Learned estimates of DFT results (not simulated directly)

Calculations on the (201) surface of Pd6As2S (space group C2/m) with ML-r²SCAN yield a DFT-r2SCAN adsorption energy of atomic hydrogen of -0.21 eV. With ML-r²SCAN, we obtain for the LiBe$_{6}$ (1 1 1) surface (space group Pm$\bar{3}$m) a DFT-r2SCAN adsorption energy of atomic hydrogen of -0.80 eV.